Machine-learning estimates, not calculations

tetragonal LaSF (101) on an orthorhombic AgCuS (110) substrate | ML-predicted r2SCAN+rVV10 | work of separation 0.95 J m-2
cubic Co2FeAl (100) on a tetragonal VNi3 (001) substrate | ML-predicted r2SCAN+rVV10 | work of separation 5.15 J m-2
hexagonal ZrNi3 (0001) on a TiO2 (101) (P42/mnm) substrate | ML-predicted r2SCAN+rVV10 (remark: this method failed a lab check: work of separation) | work of separation 2.27 J m-2
cubic BaMoO3 (111) on a cubic CoAl2O4 (111) substrate | ML-predicted r2SCAN+rVV10 (remark: this method failed a lab check: work of separation) | work of separation 2.13 J m-2
cubic TiIr3 (100) on an orthorhombic Sb2S3 (100) substrate | ML-predicted r2SCAN+rVV10 (remark: this method failed a lab check: work of separation) | work of separation 2.64 J m-2
Pm-3m Cu3Au(110) on Fd-3m YNi2(100) | ML-predicted r2SCAN+rVV10 | work of separation 3.39 J m-2
cubic ZnS (111)A on a hexagonal Li3As (0001) substrate | ML-predicted r2SCAN+rVV10 | work of separation 0.97 J m-2
orthorhombic TiB (001) on a tetragonal IrO2 (110) substrate | ML-predicted r2SCAN+rVV10 | work of separation 6.46 J m-2
hexagonal C (0001) on a monoclinic Zn2V2O7 (110) substrate | ML-predicted r2SCAN+rVV10 (remark: this method failed a lab check: work of separation) | work of separation 0.28 J m-2
trigonal Ta2N (0001) on an orthorhombic BaAg2 (011) substrate | ML-predicted r2SCAN+rVV10 | work of separation 2.19 J m-2
I41/amd MoB(001) on Fm-3m Pt(110) | ML-predicted r2SCAN+rVV10 | work of separation 4.72 J m-2
tetragonal Hf3Ge (100) on a hexagonal Ru (10-10) substrate | ML-predicted r2SCAN+rVV10 | work of separation 5.01 J m-2
tetragonal V3S (100) on a cubic AlSb (110) substrate | ML-predicted r2SCAN+rVV10 (remark: this method failed a lab check: work of separation) | work of separation 1.8 J m-2
SnSe (010) (Cmcm) on a hexagonal SrAs (10-10) substrate | ML-predicted r2SCAN+rVV10 | work of separation 0.86 J m-2
trigonal NiTe2 (0001) on a rhombohedral AgScO2 (0001) substrate | ML-predicted r2SCAN+rVV10 (remark: this method failed a lab check: work of separation) | work of separation 1.19 J m-2
hexagonal Sr (0001) on a hexagonal LaCu2 (0001) substrate | ML-predicted r2SCAN+rVV10 | work of separation 2.29 J m-2